Output of a DFT surrogate for materials that may not exist (not first-principles results).

orthorhombic Mg8Gd6O17 (space group No. 65)
functional: ML-r2SCAN
bulk modulus: 142 GPa

cubic calcium (space group No. 225), single bismuth impurity atom
functional: ML-r2SCAN
heat of solution from its element: -1.98 eV

rhombohedral Ni2PdZn3(21-31) (space group No. 166)
functional: ML-r2SCAN
work function: 4.50 eV

monoclinic MgSnIr2Se6(001) (space group No. 12)
functional: ML-r2SCAN
surface energy: 0.35 J/m2